# ML estimates for materials that may not exist (not calculations)

We ran ML-r2SCAN on the ScHf4N4(1 1 2) surface [C2/m] and found that its E_vac − E_F is 2.79 eV.
We ran ML-r2SCAN on the MgB2C(0 1 0) surface [Cmcm] and found that its E_vac − E_F is 2.92 eV.
We ran ML-r2SCAN on the Ag2Ir(1 1 2) surface [I4/mmm] and found that its E_vac − E_F is 4.62 eV.
When the (0001) surface of Ba2RhGa3 [P63/mmc] is calculated with ML-r2SCAN, the E_vac − E_F is 1.87 eV.